| Compound | Space group | Theory | Remark | Result |
|---|---|---|---|---|
| MgLi5SbTe2(013) slab | Imm2 | ML-r2SCAN | - | surface formation energy 0.37 J m⁻² |
| MgCsSbTe3 | Cmc2_1 | ML-r²SCAN+rVV10 | without LO-TO splitting | highest Γ-point phonon frequency 277 1/cm |
| In2AsP(110) contacted by HfNi2Ga | - | ML-r²SCAN with HSE06 band edges | this method failed a lab check | Ec − EF at the interface -0.18 eV |
| Li6SeSCl2 | P1 | ML-r2SCAN | - | electron band mass 0.46 m₀ |